Estimates, from a fitted model

Hi all, just a reminder that the ML-estimated energy gap of KBr₀.₇₅Cl₀.₂₅ is 7.22 eV.